Machine-learning estimates, not calculations

Task: estimate the ML-predicted HSE06 result for Al on Si's site next to a vacancy of Si in α-quartz SiO2 (P3221).
Answer: binding energy when E_F lies at the valence band's top 2.44 eV

Task: estimate the ML-HSE06 result for Ba on the Hf sublattice and a single O interstitial side by side in monoclinic HfO2.
Answer: fixed-charge binding energy (q = 0) 1.6 eV